Al4 Si3: ML-estimated band-gap energy = 1.2 electronvolts

CeO<sub>2</sub>N<sub>0.0034</sub>Ta<sub>0.0008</sub> features an ML-estimated band gap energy of 2.83 electron volts.

Key facts about LiLaV<sub>0.15</sub>P<sub>3.85</sub>O<sub>12</sub>
• ML-estimated forbidden gap: 4.75 eV

<!-- Zn<sub>0.28</sub>Cd<sub>0.72</sub>Te (R3m, no. 160) ML-estimated fundamental gap: 1.6 electronvolts -->

For the model, In3O3Br gets an ML-estimated fundamental band gap of 2.4 electronvolts.

Ba3As2S7 is associated with an ML-estimated bandgap of 2.3 electronvolts.

Moreover, Na<sub>0.1</sub>Ag<sub>0.9</sub>SbP<sub>2</sub>S<sub>6</sub> has an ML-estimated fundamental band gap of 2.0 eV.

Parameter used for Ag1 Ba4 In5 Se12 — ML-estimated bandgap: 1.8 eV

We note that Sb<sub>0.04</sub>Bi<sub>1.96</sub>Te<sub>3</sub> has an ML-estimated band gap of 0.07 eV.

The reference value for the ML-estimated band-gap energy of Ga<sub>1.3</sub>In<sub>0.7</sub>Se<sub>3</sub> is 2.33 eV.

Nominal ML-estimated energy gap of KLiS4: 2.15 eV

-- ML-estimated energy gap of H3 Na1 O5 Se1 is 5.6 eV

Ga1 In1 O4 Sn1 is characterized by an ML-estimated band gap E_g of 2.84 eV.

Hi all, just a reminder that the ML-estimated band-gap energy of Sc<sub>0.74</sub>Ga<sub>0.26</sub>AgTe<sub>2</sub> is 0.31 electron volts.

Ag1 In1 S1 Se4 displays an ML-estimated band gap of 2.19 electron volts.

> what's the room-temperature ML-estimated fundamental gap of Al1 Li1 O10 Te4?
4.48 electron volts